Surrogate-model predictions

## marcasite-type CuSe2(010) deposited on tetragonal NbAs(001)
surrogate r²SCAN+rVV10 results
work of interfacial separation: 2.73 J m⁻²

## Pm-3m LaSn3(100) on Fm-3m Yb(111)
surrogate r²SCAN+rVV10 results
work of interfacial separation: 2.04 J m⁻²

## cubic GeTe(100) deposited on orthorhombic RuAs2(101)
surrogate r²SCAN+rVV10 results
work of interfacial separation: 1.67 J m⁻²

## Fd-3m Bi2Ru2O7(111) on P63mc CdSe(10-10)
surrogate r²SCAN+rVV10 results
remark: this method failed a lab check: work of separation
work of interfacial separation: 0.65 J m⁻²

## Fm-3m ZrB12(100) on Pnma Ca2Sn(001)
surrogate r²SCAN+rVV10 results
remark: this method failed a lab check: work of separation
work of interfacial separation: 2.08 J m⁻²

## fluorite-type NiSi2(111) deposited on orthorhombic NbB(010)
surrogate r²SCAN+rVV10 results
work of interfacial separation: 4.18 J m⁻²

## tetragonal Ta2Se(001) deposited on tetragonal KAlF4(001)
surrogate r²SCAN+rVV10 results
remark: this method failed a lab check: work of separation
work of interfacial separation: 0.15 J m⁻²

## tetragonal TaTe4(100) deposited on cubic V3Ge(110)
surrogate r²SCAN+rVV10 results
work of interfacial separation: 2.84 J m⁻²

## CrB-type TaB(010) deposited on tetragonal SnF4(001)
surrogate r²SCAN+rVV10 results
remark: this method failed a lab check: work of separation
work of interfacial separation: 2.32 J m⁻²

## tetragonal VNi3(001) deposited on monoclinic ScNbO4(11-1)
surrogate r²SCAN+rVV10 results
remark: this method failed a lab check: work of separation
work of interfacial separation: 2.26 J m⁻²

## orthorhombic Sr2Nb2O7(010) deposited on orthorhombic Na2S5(110)
surrogate r²SCAN+rVV10 results
work of interfacial separation: 0.36 J m⁻²

## cubic NaF(100) deposited on rhombohedral Ga3PO7(11-20)
surrogate r²SCAN+rVV10 results
work of interfacial separation: 1 J m⁻²

## orthorhombic Y3Ge5(010) deposited on monoclinic TaAs2(20-1)
surrogate r²SCAN+rVV10 results
work of interfacial separation: 1.82 J m⁻²

## I41/amd Sn(100) on P63/mmc Co(10-11)
surrogate r²SCAN+rVV10 results
work of interfacial separation: 2.77 J m⁻²

## pyrite-type PdSb2(110) deposited on monoclinic ScTaO4(110)
surrogate r²SCAN+rVV10 results
remark: this method failed a lab check: work of separation
work of interfacial separation: 0.57 J m⁻²

## antifluorite Rh2P(111) deposited on hexagonal WN(10-10)
surrogate r²SCAN+rVV10 results
work of interfacial separation: 1.95 J m⁻²

## hexagonal FeSn(0001) deposited on α-GaGeTe(0001)
surrogate r²SCAN+rVV10 results
remark: this method failed a lab check: work of separation
work of interfacial separation: 0.52 J m⁻²

## hexagonal MnTe(0001) deposited on orthorhombic Ag2BaSnS4(010)
surrogate r²SCAN+rVV10 results
work of interfacial separation: 1.02 J m⁻²

## cubic Ta3Al2C(100) deposited on orthorhombic Ag2SiO3(001)
surrogate r²SCAN+rVV10 results
remark: this method failed a lab check: work of separation
work of interfacial separation: 3.19 J m⁻²

## A15 Nb3Au(100) deposited on hexagonal ZnO(10-10)
surrogate r²SCAN+rVV10 results
remark: this method failed a lab check: work of separation
work of interfacial separation: 2.91 J m⁻²

## tetragonal TaO2(101) deposited on cubic ScPt3(111)
surrogate r²SCAN+rVV10 results
work of interfacial separation: 3.41 J m⁻²

## orthorhombic La3TaO7(100) deposited on cubic FeS2(100)
surrogate r²SCAN+rVV10 results
work of interfacial separation: 0.71 J m⁻²

## cubic LaN(100) deposited on rock-salt MgO(100)
surrogate r²SCAN+rVV10 results
work of interfacial separation: 0.57 J m⁻²

## Fm-3m LaH2(110) on Pm-3m LuPd(100)
surrogate r²SCAN+rVV10 results
work of interfacial separation: 1.79 J m⁻²

## cubic RhSi(100) deposited on NaCl-type LuN(100)
surrogate r²SCAN+rVV10 results
remark: this method failed a lab check: work of separation
work of interfacial separation: 2.24 J m⁻²

## CuAu(101) on Ca-ended CaZrO3(010) (orthorhombic perovskite structure)
surrogate r²SCAN+rVV10 results
remark: this method failed a lab check: a work of adhesion's change between two substrates
work of separation (WoS): 1.02 J m⁻²

## AlB2-type ThNi2(0001) deposited on M'-GdTaO4(010)
surrogate r²SCAN+rVV10 results
remark: this method failed a lab check: work of separation
work of interfacial separation: 1.77 J m⁻²

## Imm2 Cu2GeTe3(101) on Fm-3m Li2Se(111)
surrogate r²SCAN+rVV10 results
remark: this method failed a lab check: work of separation
work of interfacial separation: 0.5 J m⁻²

## NiAl(110) on InTaO4(−111) (wolframite structure)
surrogate r²SCAN+rVV10 results
remark: this method failed a lab check: a work of adhesion's change between two substrates
work of separation (WoS): 1.28 J m⁻²

## I4/mmm Pt2Si(100) on P4/nmm BaZrN2(001)
surrogate r²SCAN+rVV10 results
remark: this method failed a lab check: work of separation
work of interfacial separation: 1.17 J m⁻²

## orthorhombic GdAlO3(100) deposited on rhombohedral RhF3(01-12)
surrogate r²SCAN+rVV10 results
work of interfacial separation: 2.43 J m⁻²

## cubic MgAu(100) deposited on B2 VTc(110)
surrogate r²SCAN+rVV10 results
work of interfacial separation: 2.99 J m⁻²